At the ML-r2SCAN with HSE06's shift level, a-Ge0.53Si0.47O0.8N0.8 (remark: a learned potential made the glass; this method failed a lab check) shows a predicted Eg (Tauc) of 3.89 eV.
According to an ML model of a dielectric-dependent hybrid + SOC, Sr0.5Pb0.5ZrO3/SrZrO3 on LaScO3(001) (remark: this method failed a lab check) has an Ev(Sr0.5Pb0.5ZrO3) - Ev(SrZrO3) of 1.35 eV.
According to ML-r2SCAN with hybrid band edges, amorphous La0.5Sm0.5O1.09N0.27 on SiGe (remark: a learned potential made the glass; this method failed a lab check; 4f levels left out) has an Ec(La0.5Sm0.5O1.09N0.27) - Ec(SiGe) of 1.33 eV.
According to ML-r2SCAN+rVV10, Zr4Al2Te (C2/m, no. 12) has a bulk elastic modulus of 106 GPa.
According to ML-r2SCAN+rVV10, a neutral Te vacancy in K7Na8FeTe7Se2 (P1) (Te-rich) has a defect formation enthalpy ΔHf of 3.29 eV.
According to ML-HSE06 hybrid DFT, a Ge(i) center in Be2GeSe4 (Pnma, no. 62) (remark: further charges may be stable) has a (0/−) charge transition level above the VBM of 1.86 eV.
According to ML-r2SCAN meta-GGA, YPt9Sn2 (P4/mmm) has a predicted band-gap energy of 0.00 eV.
At the ML-r2SCAN+rVV10 level, Sr3WN4 (P63mc) shows an E_form of -1.16 eV per atom.
According to ML-r2SCAN meta-GGA, Ba3FeB9O18 (P63/m, no. 176) has a predicted band-gap energy of 2.02 eV.
According to ML-r2SCAN+rVV10 with HSE06 band edges, Pm-3m MgAu(111) on P42/mnm SnO2(110) (remark: this method failed a lab check) has a Schottky barrier to the conduction band of -0.38 eV.
According to ML-r2SCAN+rVV10 with HSE06 band edges, Pm-3n V3Sb(111) on Fd-3m MgIn2S4(100) (remark: this method failed a lab check) has a Schottky barrier to the conduction band of 0.39 eV.
According to ML-r2SCAN meta-GGA, a (110)-oriented surface of BeGeSb2 (I-42d, no. 122) has an ionization potential (IP) of 4.84 eV.